Approximate values: calculated results with some random noise added.

Going by approximate r2SCAN, the E_b (energy cost of separating the pair) for Ge_Zr⁺¹ + Y_Zr⁻¹ -> (Ge_Zr–Y_Zr)⁰ for a Ge–Y defect pair (Ge_Zr–Y_Zr) in baddeleyite (zirconium oxide) should be about 0.62 eV.
The value we adopt for the approximate HSE06 + SOC conduction band offset (In₀.₃₁₂₅Al₀.₆₈₇₅As₀.₆₈₇₅P₀.₃₁₂₅ relative to GaAs₀.₇₅P₀.₀₆₂₅Sb₀.₁₈₇₅) of the GaAs₀.₇₅P₀.₀₆₂₅Sb₀.₁₈₇₅/In₀.₃₁₂₅Al₀.₆₈₇₅As₀.₆₈₇₅P₀.₃₁₂₅ heterojunction, pseudomorphic on In₀.₆₈₇₅Al₀.₃₁₂₅P(001) is about 0.42 eV.
[approximate r2SCAN] The unrelaxed W_sep for a crystalline TiN gate electrode on Al₂O₃ (remark: a learned potential made the glass) is about 1.80 J/m².
The approximate r2SCAN (VASP, relaxed) data give the electron Schottky barrier shift Δφ_Bn for the Se impurity occupying Si site 4 in layer 1 of an amorphous Ti₀.₅₀Si₀.₅₀ contact to Si (3 Ti and 2 Si neighbors, wide sample 4) as 0.0 eV.
The short answer is that the approximate dielectric-dependent hybrid + SOC conduction band offset (Ba₀.₅Pb₀.₅ZrO₃ relative to LaSc₀.₅In₀.₅O₃) for the LaSc₀.₅In₀.₅O₃/Ba₀.₅Pb₀.₅ZrO₃ heterojunction, pseudomorphic on LaSc₀.₅In₀.₅O₃(001) (remark: this method failed a lab check: barrier for electrons) is about -1.61 eV.
With the approximate HSE06 functional, the interface segregation energy with respect to a bulk-like site in Si₀.₅Ge₀.₅ for the Si₀.₅Ge₀.₅/Si(111) heterojunction with Cl incorporated interstitially at the interface (1.95×10¹⁴ per cm²) (remark: the alloy is an ordered stand-in) works out to about 0.02 eV.
Within approximate HSE06, the metastable (+8/+7) thermodynamic transition level above the valence band edge for a C–C defect pair (C_O–C_O) in ordered Hf₀.₅Zr₀.₅O₂ (#7, an ordered alloy) (remark: the host may rearrange around C_O–C_O(+8); C_O–C_O(+8) may not be converged; a level of C_O–C_O may be missing) comes to 2.19 eV.
In the case of a vacancy–H defect pair (V_Hf–Hᵢ) in monoclinic hafnium dioxide, the metastable (-1/-2) thermodynamic transition level above the valence band edge from approximate HSE06 is about 1.93 eV.
The approximate r2SCAN+rVV10 functional places the interfacial work of separation for monoclinic Ca₃WO₆(10-1) with a cubic Ca₃PN(110) overlayer at 1.10 J/m².
[approximate HSE06] The E_b (energy cost of separating the pair) for C_O⁰ + C_O⁺² -> (C_O–C_O)⁺² for a C–C defect pair (C_O–C_O) in ordered Hf₀.₅Zr₀.₅O₂ (#7, an ordered alloy) (remark: a level of C_O–C_O may be missing) is about 5.7 eV.
Note that the approximate r2SCAN segregation energy relative to bulk germanium for the GaAs/Ge(001) heterojunction with H incorporated interstitially at the interface (0.78×10¹⁴ per cm²) (remark: another sort of site lies lower) is -0.15 eV.
With the approximate r2SCAN with HSE06 band edges functional, the hole barrier height for the α-FeSi₂/Si(111) metal-semiconductor junction, with C segregation (remark: this method failed its lab check) works out to about 0.50 eV.
In approximate r2SCAN+rVV10 with HSE06 band edges, the valence band offset (BiI₃ relative to GaTe) associated with GaTe/BiI₃ bilayer (remark: this method failed a lab check: barrier for holes) is -1.05 eV.
Approximate PBE0 predicts the E_b (energy cost of separating the pair) for Lu_Hf⁻¹ + N_O⁺⁴ -> (Lu_Hf–N_O)⁺³ for a Lu–N defect pair (Lu_Hf–N_O) in monoclinic hafnium dioxide (remark: the host may rearrange around Lu_Hf–N_O(+3)) to be about 1.12 eV.
With the approximate r2SCAN functional, the (0/-1) thermodynamic transition level above the valence band edge for C on N's site next to S on N's site in wurtzite AlN (P63mc) (remark: at or just beyond a band edge in HSE06) works out to 5.05 eV.
For Pm-3m RbGeI3(110) on Fm-3m SrCl2(110), the valence band offset (RbGeI₃ relative to SrCl₂) expected from approximate r2SCAN+rVV10 with HSE06 band edges is about 2.55 eV.
